Formula & Space group & Functional & Electrical resistivity at 300 K [uOhm cm] \\
\hline
Sc8C6SN & Pm-3m, no. 221 & ML-r2SCAN & 24 \\
Zn2Fe4BRu2C & P4/mmm, no. 123 & ML-r2SCAN & 56 \\
AcScAl3Cr3Cu2 & P4, no. 75 & ML-r2SCAN & 76 \\
Sr5Hf2Pd2Au6 & Pbcn, no. 60 & ML-PBEsol + SOC & 63 \\
Sr7Ca7Ho3Bi3O4 & P4/mmm & ML-r2SCAN & 48 \\
Er4Mg3Rh12C20 & P6_3/mmc, no. 194 & ML-r2SCAN & 71 \\
Sc3SnAl & I4/mmm, no. 139 & ML-PBEsol + SOC & 57 \\
Lu5SeS5 & C2/m, no. 12 & ML-PBEsol & 24 \\
Zr2VN & Immm, no. 71 & ML-r2SCAN & 31 \\
YAlIn7B8Ir23 & R-3m & ML-r2SCAN & 54 \\
CaSc4Pd5 & P4/mmm, no. 123 & ML-PBEsol & 13 \\
VNi3 & Pm-3m & ML-PBEsol & 20 \\